AlSiSe (R-3m)
functional: ML-HSE
α$_{e}$: 11.3 Å³ per formula unit